Surrogate-model predictions

surrogate r2SCAN+rVV10 run on hexagonal Hf(10-11)/hexagonal GaN(0001)A (remark: this method failed a lab check: work of separation) finished: work of separation = 4.51 J/m²
surrogate r2SCAN+rVV10 run on cubic AuZn(100)/C15 PrMg2(100) finished: work of separation = 2.83 J/m²
surrogate r2SCAN+rVV10 run on cubic ZrN(100)/monoclinic HfO2(11-1) (remark: this method failed a lab check: work of separation) finished: work of separation = 1.66 J/m²
surrogate r2SCAN+rVV10 run on pyrite-type PdSb2(110)/cubic Ir(111) finished: work of separation = 2.83 J/m²
surrogate r2SCAN+rVV10 run on Ni(001) on WO3(001) (monoclinic tungsten trioxide structure) (remark: this method failed a lab check: a work of adhesion's change between two substrates) finished: work of separation = 1.16 J/m²
surrogate r2SCAN+rVV10 run on tetragonal Nb5Ge3(101)/bcc W(110) finished: work of separation = 4.71 J/m²
surrogate r2SCAN+rVV10 run on fluorite-type PtIn2(111)/hexagonal Ti2AlC(0001) finished: work of separation = 2.96 J/m²
surrogate r2SCAN+rVV10 run on cubic V3Ge(100)/cubic HoTl(100) finished: work of separation = 3.17 J/m²
surrogate r2SCAN+rVV10 run on orthorhombic CoB(210)/tetragonal AlGaAs2(100) [zincblende (110)] (remark: this method failed a lab check: work of separation) finished: work of separation = 1.91 J/m²
surrogate r2SCAN+rVV10 run on Fm-3m Li2O(111) on Fm-3m Na2O(111) finished: work of separation = 0.65 J/m²
surrogate r2SCAN+rVV10 run on emplectite BiCuS2(001)/cubic NaCl(110) finished: work of separation = 0.27 J/m²
surrogate r2SCAN+rVV10 run on cubic HoTl(111)/tetragonal TiAl3(001) finished: work of separation = 2.33 J/m²
surrogate r2SCAN+rVV10 run on C15 YRh2(111)/hexagonal MoSe2(0001) (remark: this method failed a lab check: work of separation) finished: work of separation = 1.56 J/m²
surrogate r2SCAN+rVV10 run on trigonal Sb2Te(0001)/tetragonal Rb2CaH4(001) (remark: this method failed a lab check: work of separation) finished: work of separation = 0.19 J/m²
surrogate r2SCAN+rVV10 run on cubic VN(100)/hexagonal BaAgSb(0001) (remark: this method failed a lab check: work of separation) finished: work of separation = 0.47 J/m²
surrogate r2SCAN+rVV10 run on Sr(001) coating on molybdenum disilicide-type MoSi2(101) (remark: this method has passed no lab check, and failed one on pairs that react) finished: work of separation = 2.05 J/m²
surrogate r2SCAN+rVV10 run on cubic FeNi3(100)/orthorhombic Ag3Sn(001) finished: work of separation = 2.91 J/m²
surrogate r2SCAN+rVV10 run on Os(0001) coating on Al-ended 211 MAX-type V2AlC(0001) (remark: this method has passed no lab check, and failed one on pairs that react) finished: work of separation = 4.65 J/m²
surrogate r2SCAN+rVV10 run on SiO2(100) (I-42d)/rhombohedral SrZrN2(10-14) finished: work of separation = 1.79 J/m²
surrogate r2SCAN+rVV10 run on fcc Co(100)/orthorhombic Sr2Ge(010) (remark: this method failed a lab check: work of separation) finished: work of separation = 2.21 J/m²
surrogate r2SCAN+rVV10 run on tetragonal Pd4Se(100)/half-Heusler LiZnN(100) (remark: this method failed a lab check: work of separation) finished: work of separation = 2.39 J/m²
surrogate r2SCAN+rVV10 run on cubic ZrN(100)/trigonal BaMg2Sb2(0001) (remark: this method failed a lab check: work of separation) finished: work of separation = 1.04 J/m²
surrogate r2SCAN+rVV10 run on P-4m2 AlInAs2(001) [zincblende (100)] on Pm-3m K3OI(100) finished: work of separation = 1.19 J/m²
surrogate r2SCAN+rVV10 run on tetragonal Ta2Ni(110)/cubic CdS(100) (remark: this method failed a lab check: work of separation) finished: work of separation = 2.9 J/m²